1. CaGe2PN in C2/m: ML-r2SCAN+rVV10 widest phonon gap 196 cm-1
2. CaHf2O5 in P-3, no. 147: ML-r²SCAN widest phonon gap 11 cm-1
3. ZrP in Fm-3m, no. 225: ML-r²SCAN widest phonon gap 80 cm-1
4. ZnBeSe2 in I-42d: ML-r²SCAN widest phonon gap 188 cm-1
5. CsSiTe2 in C2/m, no. 12: ML-r²SCAN widest phonon gap 137 cm-1
6. ZnBeS2 in Pmc21, no. 26: ML-r²SCAN widest phonon gap 71 cm-1
7. Ni3As2P4O18 in P1, no. 1: ML-r²SCAN widest phonon gap 144 cm-1
8. Y6O8Se in R-3, no. 148: ML-r²SCAN widest phonon gap 15 cm-1
9. FrBa3Sc4TcO13 in P3, no. 143: ML-r²SCAN widest phonon gap 40 cm-1
10. SrCaZn2Sn2 in P-6m2: ML-r²SCAN widest phonon gap 5 cm-1
11. K3SiF7 in Cm, no. 8: ML-r²SCAN widest phonon gap 113 cm-1
12. SrTi2O5 in Cmcm, no. 63: ML-r²SCAN widest phonon gap 5 cm-1
13. K2Na2CeS4 in C2/m, no. 12: ML-r²SCAN widest phonon gap 4 cm-1
14. LiCaP in Pnma, no. 62: ML-r²SCAN widest phonon gap 8 cm-1
15. GeBiS in Pnna, no. 52: ML-r2SCAN+rVV10 widest phonon gap 61 cm-1
16. SMg2 in R3m: ML-r2SCAN+rVV10 widest phonon gap 4 cm-1
17. SrZn2Si2 in I4/mmm: ML-r²SCAN widest phonon gap 81 cm-1
18. SrHf(PO4)2 in C2/c: ML-r²SCAN widest phonon gap 230 cm-1
19. Lu5Si3 in P63/mcm, no. 193: ML-r²SCAN widest phonon gap 45 cm-1
20. RaSrTe2 in P4/mmm: ML-r2SCAN+rVV10 widest phonon gap 0 cm-1
21. C14H28N2O6 in P-1, no. 2: ML-r²SCAN widest phonon gap 1191 cm-1
22. SrCuP in P63/mmc, no. 194: ML-r2SCAN+rVV10 widest phonon gap 22 cm-1
23. TlCdCl3 in Pnma, no. 62: ML-r2SCAN+rVV10 widest phonon gap 4 cm-1
24. ordered Sr0.25Ca0.75Te in Cmmm, no. 65: ML-r²SCAN widest phonon gap 5 cm-1
25. Tl2Mg3I8 in C2/m, no. 12: ML-r2SCAN+rVV10 widest phonon gap 28 cm-1
26. LiBH4 in P21/c: ML-r²SCAN widest phonon gap 929 cm-1
27. AlSeF in R3m, no. 160: ML-r2SCAN+rVV10 widest phonon gap 134 cm-1
28. GePS in Pnna, no. 52: ML-r2SCAN+rVV10 widest phonon gap 51 cm-1
29. CdSn4TeO5 in Pnma, no. 62: ML-r2SCAN+rVV10 widest phonon gap 43 cm-1
30. Nb7Al2Fe11Co in P-3, no. 147: ML-r²SCAN widest phonon gap 7 cm-1
31. AlAsO4 in R-3, no. 148: ML-r²SCAN widest phonon gap 256 cm-1